Surrogate-model predictions

cubic TiRu (100) with a tetragonal CrO2 (100) overlayer was studied in ML-estimated r2SCAN+rVV10, where its W_sep equals 4.5 J/m².

Within ML-estimated r2SCAN+rVV10, β-Ta2N (11-2-1) with a tetragonal CuAu (101) overlayer is found to have a W_sep of 3.1 J/m².

pyrochlore Ca2Ta2O7 (100) with a fcc Pb (111) overlayer was studied in ML-estimated r2SCAN+rVV10 (remark: this method failed a lab check: work of separation), where its W_sep equals 0.5 J/m².

cubic CuI (110) with a tetragonal Pb2ZrTiO6 (110) [perovskite (100)] overlayer was studied in ML-estimated r2SCAN+rVV10, where its W_sep equals 0.3 J/m².

tetragonal BaSe3 (100) with a tetragonal Nb3Si (100) overlayer was studied in ML-estimated r2SCAN+rVV10 (remark: this method failed a lab check: work of separation), where its W_sep equals 2.9 J/m².

Within ML-estimated r2SCAN+rVV10, the K (110)/Ta-terminated ε-TaN-type TaN (0001) interface (remark: this method has passed no lab check, and failed one on pairs that react) is found to have a W_sep of 1.7 J/m².

cubic SrS (100) with a tetragonal BaO2 (001) overlayer was studied in ML-estimated r2SCAN+rVV10, where its W_sep equals 0.4 J/m².

tetragonal MgAs4 (101) with a tetragonal SrMoO4 (001) overlayer was studied in ML-estimated r2SCAN+rVV10, where its W_sep equals 0.7 J/m².

Within ML-estimated r2SCAN+rVV10, hexagonal Nd2O3 (01-11) with an orthorhombic BaZnOS (011) overlayer is found to have a W_sep of 1 J/m².

I41md TaP(101) on Pm-3m NiAl(110) was studied in ML-estimated r2SCAN+rVV10, where its W_sep equals 2.8 J/m².

Within ML-estimated r2SCAN+rVV10, Pmmn Cu3Al(001) on P6/mmm CoSn(10-10) is found to have a W_sep of 3.4 J/m².

Within ML-estimated r2SCAN+rVV10, I4/mmm Pt2Si(101) on R-3m PtCoO2(01-12) is found to have a W_sep of 1.8 J/m².

Within ML-estimated r2SCAN+rVV10, trigonal Ag2F (01-11) with a cubic AcH2 (110) overlayer is found to have a W_sep of 2.9 J/m².

hexagonal CdS (10-10) with a hexagonal WC (10-10) overlayer was studied in ML-estimated r2SCAN+rVV10 (remark: this method failed a lab check: work of separation), where its W_sep equals 1.1 J/m².

Within ML-estimated r2SCAN+rVV10, the Pd (111)/B-terminated HfB2 (0001) interface (remark: this method has passed no lab check, and failed one on pairs that react) is found to have a W_sep of 4.6 J/m².

Within ML-estimated r2SCAN+rVV10, Pm-3m SrMg(100) on I41/amd Sn(110) is found to have a W_sep of 1.9 J/m².

Within ML-estimated r2SCAN+rVV10, pyrite-type RuSe2 (100) with a cubic Fe3O4 (100) overlayer (remark: this method failed a lab check: work of separation) is found to have a W_sep of 1.5 J/m².

P6422 TaSi2(0001) on P42/mnm ZnF2(101) was studied in ML-estimated r2SCAN+rVV10 (remark: this method failed a lab check: work of separation), where its W_sep equals 1.2 J/m².

Within ML-estimated r2SCAN+rVV10, hexagonal ZrB2 (10-11) with a cubic CoSi (100) overlayer is found to have a W_sep of 3.3 J/m².

Within ML-estimated r2SCAN+rVV10, orthorhombic BaB2Se6 (001) with a β-ZrMo2O8 (001) overlayer is found to have a W_sep of 0.4 J/m².

orthorhombic SrHfO3 (101) with a hexagonal WC (10-10) overlayer was studied in ML-estimated r2SCAN+rVV10 (remark: this method failed a lab check: work of separation), where its W_sep equals 1.5 J/m².

Pm-3m CsCl(100) on Fm-3m CaS(100) was studied in ML-estimated r2SCAN+rVV10, where its W_sep equals 0.4 J/m².

cubic Cu3VS4 (110) with a monoclinic Lu2WO6 (101) overlayer was studied in ML-estimated r2SCAN+rVV10, where its W_sep equals 1 J/m².

Within ML-estimated r2SCAN+rVV10, Fm-3m Ir(110) on P6222 NbGe2(10-11) is found to have a W_sep of 4.6 J/m².